# Predictions of a model fitted to DFT for possibly hypothetical materials

When an amorphous SiO2/HfO2 stack with an oxide layer whose cations are 50% molybdenum and 50% beryllium is calculated with ML-DFT (r2SCAN) (remark: a learned potential made the glass; this method failed a lab check; the HfO2 is largely crystalline), the threshold voltage shift is -0.022 V.
We ran ML-DFT (r2SCAN) on an amorphous SiO2/HfO2 stack with an oxide layer whose cations are 75% thorium and 25% tungsten (remark: a learned potential made the glass; this method failed a lab check; the HfO2 is largely crystalline) and found that its threshold voltage shift is -0.311 V.
When an amorphous SiO2/HfO2 stack with an oxide layer whose cations are 50% calcium and 50% zirconium is calculated with ML-DFT (r2SCAN) (remark: a learned potential made the glass; this method failed a lab check; the HfO2 is largely crystalline), the threshold voltage shift is -0.494 V.
We ran ML-DFT (r2SCAN) on an amorphous SiO2/HfO2 stack with an oxide layer whose cations are 75% rubidium and 25% tantalum (remark: a learned potential made the glass; this method failed a lab check; the HfO2 is largely crystalline) and found that its threshold voltage shift is -1.589 V.
When an amorphous SiO2/HfO2 stack with an oxide layer whose cations are 50% actinium and 50% niobium is calculated with ML-DFT (r2SCAN) (remark: a learned potential made the glass; this method failed a lab check; the HfO2 is largely crystalline), the threshold voltage shift is -0.388 V.
We ran ML-DFT (r2SCAN) on amorphous SiO2/HfO2 with an oxide layer of 50% Tc and 50% Y, at 3.6×10¹⁴ cations/cm² (remark: a learned potential made the glass; this method failed a lab check; the HfO2 is largely crystalline) and found that its threshold voltage shift is -0.296 V.
When an amorphous SiO2/HfO2 stack with an oxide layer whose cations are 75% gallium and 25% thallium is calculated with ML-DFT (r2SCAN) (remark: a learned potential made the glass; this method failed a lab check; the HfO2 is largely crystalline), the threshold voltage shift is -0.350 V.
When amorphous SiO2/HfO2 with an oxide layer of 75% Lu and 25% Na is calculated with ML-DFT (r2SCAN) (remark: a learned potential made the glass; this method failed a lab check; the HfO2 is largely crystalline), the threshold voltage shift is -0.691 V.
When an amorphous SiO2/HfO2 stack with an oxide layer whose cations are 50% gallium and 50% indium is calculated with ML-DFT (r2SCAN) (remark: a learned potential made the glass; this method failed a lab check; the HfO2 is largely crystalline), the threshold voltage shift is -0.037 V.
We ran ML-DFT (r2SCAN) on an amorphous SiO2/HfO2 stack with an oxide layer whose cations are 50% neodymium and 50% tantalum (remark: a learned potential made the glass; this method failed a lab check; the HfO2 is largely crystalline) and found that its threshold voltage shift is -0.300 V.
When an amorphous SiO2/HfO2 stack with an oxide layer whose cations are 50% calcium and 50% scandium is calculated with ML-DFT (r2SCAN) (remark: a learned potential made the glass; this method failed a lab check; the HfO2 is largely crystalline), the threshold voltage shift is -0.524 V.
We ran ML-DFT (r2SCAN) on a-SiO2/TlO_x/a-HfO2 (remark: a learned potential made the glass; this method failed a lab check; the HfO2 is largely crystalline) and found that its threshold voltage shift is -1.157 V.
When amorphous SiO2/HfO2 with an oxide layer of 75% Sm and 25% Sr is calculated with ML-DFT (r2SCAN) (remark: a learned potential made the glass; this method failed a lab check; the HfO2 is largely crystalline), the threshold voltage shift is -0.714 V.
We ran ML-DFT (r2SCAN) on an amorphous SiO2/HfO2 stack with an oxide layer whose cations are 50% boron and 50% aluminum (remark: a learned potential made the glass; this method failed a lab check; the HfO2 is largely crystalline) and found that its threshold voltage shift is 0.023 V.
We ran ML-DFT (r2SCAN) on amorphous SiO2/HfO2 with an oxide layer of 75% La and 25% Te (remark: a learned potential made the glass; this method failed a lab check; the HfO2 is largely crystalline) and found that its threshold voltage shift is -0.617 V.
We ran ML-DFT (r2SCAN) on an amorphous SiO2/HfO2 stack with an oxide layer whose cations are 75% tantalum and 25% tellurium (remark: a learned potential made the glass; this method failed a lab check; the HfO2 is largely crystalline) and found that its threshold voltage shift is -0.527 V.
When amorphous SiO2/HfO2 with an oxide layer of 50% Cs and 50% Ta is calculated with ML-DFT (r2SCAN) (remark: a learned potential made the glass; this method failed a lab check; the HfO2 is largely crystalline), the threshold voltage shift is -1.194 V.
When an amorphous SiO2/HfO2 stack with an oxide layer whose cations are 75% radium and 25% gallium is calculated with ML-DFT (r2SCAN) (remark: a learned potential made the glass; this method failed a lab check; the HfO2 is largely crystalline), the threshold voltage shift is -0.905 V.
When an amorphous SiO2/HfO2 stack with an oxide layer whose cations are 75% molybdenum and 25% beryllium is calculated with ML-DFT (r2SCAN) (remark: a learned potential made the glass; this method failed a lab check; the HfO2 is largely crystalline), the threshold voltage shift is -0.121 V.
When an amorphous SiO2/HfO2 stack with an oxide layer whose cations are 50% scandium and 50% gallium is calculated with ML-DFT (r2SCAN) (remark: a learned potential made the glass; this method failed a lab check; the HfO2 is largely crystalline), the threshold voltage shift is -0.032 V.
When an amorphous SiO2/HfO2 stack with an oxide layer whose cations are 75% tin and 25% boron is calculated with ML-DFT (r2SCAN) (remark: a learned potential made the glass; this method failed a lab check; the HfO2 is largely crystalline), the threshold voltage shift is -0.041 V.
We ran ML-DFT (r2SCAN) on amorphous SiO2/HfO2 with an oxide layer of 50% Mg and 50% Sn, at 3.6×10¹⁴ cations/cm² (remark: a learned potential made the glass; this method failed a lab check; the HfO2 is largely crystalline) and found that its threshold voltage shift is -0.164 V.
We ran ML-DFT (r2SCAN) on amorphous SiO2/HfO2 with an oxide layer of 75% Tb and 25% Ac (remark: a learned potential made the glass; this method failed a lab check; the HfO2 is largely crystalline) and found that its threshold voltage shift is -0.466 V.
We ran ML-DFT (r2SCAN) on an amorphous SiO2/HfO2 stack with an oxide layer whose cations are 50% thulium and 50% tungsten (remark: a learned potential made the glass; this method failed a lab check; the HfO2 is largely crystalline) and found that its threshold voltage shift is -0.120 V.
When an amorphous SiO2/HfO2 stack with an oxide layer whose cations are 75% tungsten and 25% boron is calculated with ML-DFT (r2SCAN) (remark: a learned potential made the glass; this method failed a lab check; the HfO2 is largely crystalline), the threshold voltage shift is -0.209 V.
We ran ML-DFT (r2SCAN) on an amorphous SiO2/HfO2 stack with an oxide layer whose cations are 75% gallium and 25% cesium (remark: a learned potential made the glass; this method failed a lab check; the HfO2 is largely crystalline) and found that its threshold voltage shift is -0.537 V.
We ran ML-DFT (r2SCAN) on an amorphous SiO2/HfO2 stack with an oxide layer whose cations are 50% neodymium and 50% phosphorus (remark: a learned potential made the glass; this method failed a lab check; the HfO2 is largely crystalline) and found that its threshold voltage shift is -0.439 V.
When an amorphous SiO2/HfO2 stack with an oxide layer whose cations are 50% beryllium and 50% niobium is calculated with ML-DFT (r2SCAN) (remark: a learned potential made the glass; this method failed a lab check; the HfO2 is largely crystalline), the threshold voltage shift is -0.029 V.
We ran ML-DFT (r2SCAN) on amorphous SiO2/HfO2 with an oxide layer of 75% P and 25% Ba (remark: a learned potential made the glass; this method failed a lab check; the HfO2 is largely crystalline) and found that its threshold voltage shift is -0.749 V.
We ran ML-DFT (r2SCAN) on an amorphous SiO2/HfO2 stack with an oxide layer whose cations are 50% magnesium and 50% ytterbium (remark: a learned potential made the glass; this method failed a lab check; the HfO2 is largely crystalline) and found that its threshold voltage shift is -0.306 V.
We ran ML-DFT (r2SCAN) on an amorphous SiO2/HfO2 stack with an oxide layer whose cations are 75% yttrium and 25% beryllium (remark: a learned potential made the glass; this method failed a lab check; the HfO2 is largely crystalline) and found that its threshold voltage shift is -0.304 V.
When an amorphous SiO2/HfO2 stack with an oxide layer whose cations are 75% lanthanum and 25% lithium is calculated with ML-DFT (r2SCAN) (remark: a learned potential made the glass; this method failed a lab check; the HfO2 is largely crystalline), the threshold voltage shift is -0.745 V.